Estimated by a model fitted to DFT

Crystal; Method; W_sep [J m-2]
cubic strontium zirconate (110)/magnesium ditelluride (110) interface; ML-predicted r²SCAN+rVV10; 0.92
cadmium telluride (111)A/lead bromide (001) interface; ML-predicted r²SCAN+rVV10; 0.33